Estimates, from a fitted model

# ML-estimated elastic stiffness constant C44 [GPa]
Ti(WO4)2: 29
Ta2Nb6In: 53
Cr1.95Mn0.05N3: 150
LiCdF3: 26
Sc2.5Pt0.5In: 50
Ti0.9Si0.1O2: 67
PrYb (Pm-3m, #221): 23
CePt2: 70
Ti0.6Zr0.4N0.91 (Fm-3m, #225): 150
Hg2CCl5: 4.7
Cu2.9492Al0.7725Sb0.1363Be0.142: 66
FBr: 5.9
Cs2AgAuBr6: 6.9
Cs0.06Rb0.94Cl: 4.7
SO: 4.6
Ba3SnO5: 45
CoCl: 10
Rb3NaCr2O8 (P-3m1, #164): 14
YbGd3Ta2O11: 78
Ce2Dy2O7: 62
Co0.8Cu0.2: 90
Rb2NiI4: 3.9
Na3Y4F15: 35
TlHg2Cl3: 8
AlPSe4: 19
Gd0.01Eu0.99O: 54
Er0.75Ce0.25: 25
PbMg0.26Nb0.74O3: 63
LiMgO2 (I4_1/amd, #141): 79
EuNi2Al9: 57
F2: 1.7
AlP0.2As0.8: 56